Surrogate-model predictions

crystal, space group, system, theory, result
diamond cubic silicon, -, complex formed by interstitial Cu and Cl at a substitutional site (Cu_i–Cl_Si), ML-predicted HSE06, complex binding energy for Cl_Si^0 + Cu_i^+1 → (Cl_Si-Cu_i)^+1 (energy cost of separating the pair) 1.05 eV
4H-SiC, P63mc, Cu on C's site next to interstitial Si, ML-estimated HSE06, complex binding energy for Cu_C^0 + Si_i^+2 → (Cu_C-Si_i)^+2 (energy cost of separating the pair) 2.58 eV
hexagonal gallium nitride, -, complex formed by Ga-site Sc and Ga-site P (Sc_Ga–P_Ga), ML-estimated HSE06, complex binding energy for P_Ga^0 + Sc_Ga^0 → (P_Ga-Sc_Ga)^0 (energy cost of separating the pair) 0.42 eV
rutile tin dioxide, "P42/mnm, #136", complex formed by Sn-site Si and Sn-site Fe (Si_Sn–Fe_Sn), ML-estimated HSE06, complex binding energy for Fe_Sn^0 + Si_Sn^0 → (Fe_Sn-Si_Sn)^0 (energy cost of separating the pair) 0.18 eV
monoclinic zirconia, -, complex formed by interstitial H and Zr-site Cu (H_i–Cu_Zr), estimated HSE06, complex binding energy for neutral defects (energy cost of separating the pair) 5.01 eV
2H-molybdenum disulfide, -, complex formed by a vacant Mo site and Mo-site Hf (Va_Mo–Hf_Mo), estimated HSE06, complex binding energy for Fermi level at the valence band maximum (energy cost of separating the pair) 1.09 eV
hafnon (hafnium silicate), -, complex formed by Hf-site Sc and O-site C (Sc_Hf–C_O), ML-HSE06, complex binding energy for neutral defects (energy cost of separating the pair) 3 eV
alpha-alumina, -, complex formed by Al-site Mg and Al-site Be (Mg_Al–Be_Al), surrogate HSE06, complex binding energy for Be_Al^+2 + Mg_Al^0 → (Be_Al-Mg_Al)^+2 (energy cost of separating the pair) 0.5 eV